Predictions of a model fitted to DFT for materials that may not exist.

Compound; Space group; Method; Electronic polarizability [Å³ per formula unit]
In7Bi7CS23; P4/nmm, no. 129; ML-r2SCAN and r2SCAN+rVV10; 85